Surrogate-model predictions for known or invented materials:

trigonal Sc2SeS2 (space group P321) by ML-hybrid DFT (HSE06) -> estimated band gap 2.2 eV
Mg5SiO4Br6 (space group C2/c) by ML-hybrid DFT (HSE06) -> estimated band gap 5.6 eV
orthorhombic BaClBr (space group Ima2) by ML-hybrid DFT (HSE06) -> estimated band gap 5.9 eV
monoclinic InLiSeS4 (space group C2/m) by ML-hybrid DFT (HSE06) -> estimated band gap 1.8 eV